Estimates for ideal, clean interfaces

[estimated r2SCAN+rVV10] monoclinic HfZrO4(001) [ferroelectric hafnia (100)] grown on cubic Rb2Te(110): work of separation = 0.5 J/m²
[estimated r2SCAN+rVV10] cubic Fe(110) grown on trigonal HfS2(0001) (remark: this method failed a lab check: work of separation): work of separation = 1.3 J/m²